At the ML-r2SCAN level, the strontium monogermanide/indium arsenide (100) interface shows an interfacial energy σ of -0.5 J/m^2.